Machine-learning estimates, not calculations

1. 4H-silicon carbide [P6$_{3}$mc], In$_{Si}$-As$_{C}$ complex: surrogate HSE06 hybrid DFT E$_{b}$ for E$_{F}$ at the CBM (energy released on pairing) 0.34 eV
2. beta-gallium oxide [C2/m], Fe$_{i}$-C$_{i}$ complex: surrogate HSE06 hybrid DFT E$_{b}$ for C$_{i}^{+1}$ + Fe$_{i}^{+1}$ ⇌ (C$_{i}$-Fe$_{i}$)$^{+2}$ (energy released on pairing) 0 eV
3. alpha-gallium nitride, Cu$_{i}$-Zn$_{Ga}$ complex: ML-HSE06 hybrid DFT E$_{b}$ for E$_{F}$ at midgap (energy released on pairing) 0.93 eV
4. HfO2 [Pca21], interstitial H next to interstitial Ni: surrogate HSE06 hybrid DFT E$_{b}$ for H$_{i}^{+1}$ + Ni$_{i}^{+1}$ ⇌ (H$_{i}$-Ni$_{i}$)$^{+2}$ (energy released on pairing) -0.09 eV